Learned estimates of DFT results for known or invented materials (not simulated directly)

tetragonal Ba2Ge2OSe6Zn [No. 113] by ML-r2SCAN shifted to the HSE06 gap -> birefringence Δn at 589 nm 0.13
tetragonal As4Ga4HgS [No. 82] by ML-r2SCAN shifted to the HSE06 gap -> birefringence Δn at 589 nm 0.08
monoclinic BiFr2LiO3 [No. 8] by ML-r2SCAN shifted to the HSE06 gap -> birefringence Δn at 589 nm 0.07
orthorhombic ordered Hg0.5Zn0.5F2 [No. 36] by ML-r2SCAN shifted to the HSE06 gap -> birefringence Δn at 589 nm 0.03
trigonal As2CeO8Rb3 [No. 164] by ML-r2SCAN+U shifted to the HSE06 gap -> birefringence Δn at 589 nm 0.017
orthorhombic BiIn3Te6 [No. 64] by ML-r2SCAN+rVV10 shifted to the HSE06 gap -> birefringence Δn at 589 nm 0.7
Sr2Lu4Si9CN16 [P-1] by ML-r2SCAN shifted to the HSE06 gap + spin-orbit coupling -> birefringence Δn at 589 nm 0.04
monoclinic Hf6K2O13 [No. 12] by ML-r2SCAN shifted to the HSE06 gap -> birefringence Δn at 589 nm 0.05
rhombohedral La8S24Se16Sn5V12 [No. 160] by ML-r2SCAN shifted to the HSE06 gap + spin-orbit coupling -> birefringence Δn at 589 nm 0.3
trigonal CsF6LiSn [No. 163] by ML-r2SCAN shifted to the HSE06 gap -> birefringence Δn at 589 nm 0.004
ZnTiWO6 [P-31c] by ML-r2SCAN shifted to the HSE06 gap -> birefringence Δn at 589 nm 0.22
monoclinic Cu2MnO4 [No. 15] by ML-r2SCAN+U shifted to the HSE06 gap -> birefringence Δn at 589 nm 0.7
hexagonal Al9O2S13Tl3 [No. 174] by ML-r2SCAN shifted to the HSE06 gap -> birefringence Δn at 589 nm 0.03
monoclinic AsCa2GaGe [No. 11] by ML-r2SCAN+rVV10 shifted to the HSE06 gap -> birefringence Δn at 589 nm 0.9
monoclinic C2H5Cs2NO5S2 [No. 14] by ML-r2SCAN+rVV10 shifted to the HSE06 gap -> birefringence Δn at 589 nm 0.020
triclinic H38I6N4Pb24Rh4Te4 [No. 2] by ML-r2SCAN+rVV10 shifted to the HSE06 gap -> birefringence Δn at 589 nm 0.4
triclinic C22H22Cl2CuN2O8As2 [No. 2] by ML-r2SCAN+rVV10 shifted to the HSE06 gap -> birefringence Δn at 589 nm 0.3
trigonal O6SeTiZn [No. 163] by ML-r2SCAN shifted to the HSE06 gap -> birefringence Δn at 589 nm 0.19
orthorhombic MgSe3Sn2 [No. 62] by ML-r2SCAN+rVV10 shifted to the HSE06 gap -> birefringence Δn at 589 nm 0.7
tetragonal BO4RbZr [No. 113] by ML-r2SCAN shifted to the HSE06 gap -> birefringence Δn at 589 nm 0.04
RbAgMoS4 [I-4] by ML-r2SCAN+rVV10 shifted to the HSE06 gap -> birefringence Δn at 589 nm 0.3
orthorhombic Fe3GdLu2O9Rb3 [No. 41] by ML-r2SCAN+U shifted to the HSE06 gap -> birefringence Δn at 589 nm 0.09
triclinic H12O4P17 [No. 2] by ML-r2SCAN+rVV10 shifted to the HSE06 gap -> birefringence Δn at 589 nm 0.15
In2UF6 [P21/c] by ML-r2SCAN+U shifted to the HSE06 gap -> birefringence Δn at 589 nm 0.08
rhombohedral LiO8S2V [No. 148] by ML-r2SCAN+U shifted to the HSE06 gap -> birefringence Δn at 589 nm 0.021
rhombohedral O8Rb4WY3 [No. 166] by ML-r2SCAN shifted to the HSE06 gap -> birefringence Δn at 589 nm 0.12
SrMnO(MgO3) [Pnma] by ML-r2SCAN+U shifted to the HSE06 gap -> birefringence Δn at 589 nm 0.17
Ca4Nb2O9 [P63/m] by ML-r2SCAN shifted to the HSE06 gap -> birefringence Δn at 589 nm 0.10
monoclinic C3H10Se3NGe [No. 4] by ML-r2SCAN+rVV10 shifted to the HSE06 gap -> birefringence Δn at 589 nm 0.18
monoclinic InLiSe3Zr [No. 11] by ML-r2SCAN shifted to the HSE06 gap -> birefringence Δn at 589 nm 0.7
triclinic Nb4O21P2Th3 [No. 1] by ML-r2SCAN shifted to the HSE06 gap -> birefringence Δn at 589 nm 0.05
monoclinic ErH2InO2 [No. 11] by ML-r2SCAN shifted to the HSE06 gap -> birefringence Δn at 589 nm 0.09